Estimates, from a fitted model

Columns: ML-estimated bulk modulus [GPa]; ML-estimated heat conductivity [W/mK]; ML-estimated highest phonon frequency [THz]; ML-estimated formation enthalpy [eV/atom]
MnPbO₃ 90 2.26 18.4 -1.62
GdPd₂.₂₅Au₀.₇₅B₀.₃₅ [#221] 140 18.3 9.94 -0.74
H₂OsO₄ 35 2.97 72.7 -1.01
Ta₂P 230 14.5 12.5 -0.76
Ba₇H₁₂Cl₂ 31 1.94 31.3 -0.98
CsMnCo₂SiO₈ 58 2.72 28.6 -1.95
Eu2MnGe2Se6O 42 1.05 14.3 -1.30
KOs₂As₂ 55 9.4 9.32 -0.22
MgAl₂Ni₀.₀₅Cu₀.₉₅ 80 65 10.8 -0.18
Ba₂O 16 5.4 6.95 -1.90
KAlGe₂O₆ 80 3.65 29.0 -2.41
Tm₁.₇Lu₀.₃FeN₄ 160 4.63 24.6 -1.22
Nd₅O₉ 150 3.64 16.9 -3.53
Fe₂Ga₀.₈₇V₁.₁₃ 190 19.6 9.69 -0.25
Sb₁.₁₃S₀.₄₆Te₁.₅₄ 34 0.81 6.54 -0.14
BaCaMnMoO₆ 130 1.94 24.4 -2.68